Surrogate-model predictions

Formula; Functional; Separation work [J/m2]
Pmmn CuTe(001) on Cmcm ScSi(010); estimated r2SCAN+rVV10; 1.24
Ga (111) [Cmce] on top of Fe (110) [Im-3m]; estimated r2SCAN+rVV10; 3.4